Machine-learning estimates, not calculations

Q: What does ML-estimated HSE06 give for arsenic in place of one oxygen atom paired with an O_i interstitial in crystalline InGaZnO4, with Ga and Zn ordered in rows?
A: The binding energy evaluated at mid-gap is 1.72 eV.

Task: estimate the ML-estimated HSE06 result for the Zr_Ga substitutional defect and an extra K atom between lattice sites side by side in monoclinic Ga2O3.
Answer: binding energy of the pair in charge state +2 -0.35 eV

Q: What does ML-estimated HSE06 give for the nearest-neighbour configuration of the Ti-on-Si substitution and the Fe_Si substitutional defect in β-Si3N4 (P63/m)?
A: The binding energy (positive if they attract) (Fermi level at the conduction band's bottom) is -1.17 eV.

Task: estimate the surrogate HSE06 result for the Lu_In-N_i pair in bixbyite In2O3 (Ia-3).
Answer: binding energy (Fermi level at the conduction band's bottom) 0.36 eV